Nb2 Pd1 Sr1 (Cmcm, #63) / ML-DFT (r2SCAN) / width of the energy range where the principal components of Re ε differ in sign 0.00 eV
Ga2 Mg1 Ni4 Zr1 (P4/mmm, #123) / ML-DFT (r2SCAN) / width of the energy range where the principal components of Re ε differ in sign 0.00 eV
Nd1 Pt2 Rh2 (P4/ncc, #130) / ML-DFT (r2SCAN) / width of the energy range where the principal components of Re ε differ in sign 0.00 eV
Cu1 Pt1 S3 (C2/m, #12) / ML-DFT (r2SCAN) / width of the energy range where the principal components of Re ε differ in sign 0.00 eV